ML estimates for materials that may not exist (not simulated directly)

crystal	symmetry	case	functional	result
Ti3Ge8Ir	R3m	-	ML-r2SCAN	magnetic polarization J 0.019 T
BaBiAlO4	P21/m	-	ML-r2SCAN	cell volume per atom 17.6 Å³/atom
Np2TiN3	Immm	-	ML-r2SCAN	electronic DOS g(E_F) 0.460 per eV per atom
TaV2W2	R-3m	-	ML-r2SCAN	ε′(633 nm) -0.7
K2Mn3Se4(010) surface	P2/c	from the bulk band edges	ML-r2SCAN	conduction band minimum below the vacuum level 2.52 eV
Ti2N2S	P-3m1	-	ML-r2SCAN	wavenumber ν̃ of the most intense IR line 402 1/cm
TmSrCo2	Cmcm	-	ML-r2SCAN	Debye temperature T_D 215 K
Na2CsAlP2	Ibam	-	ML-r2SCAN+rVV10	CB1–CB2 separation 0.38 eV
K4CdCl6	R-3c	-	ML-r2SCAN+rVV10 shifted to the HSE06 gap	constringence 44.9
AgTmCoWO6	P21	T = 300 K	ML-r2SCAN+U	median phonon mean free path for heat conduction 25.3 nm
La20Ag5Sn9Pt	P2/c	-	ML-r2SCAN	maximum plasma frequency 1.34 eV
Sc4Mo2Sn3Ir3	C2/c	-	ML-r2SCAN	maximum ρλ over the transport axes 50.1 ×10⁻¹⁶ Ω m²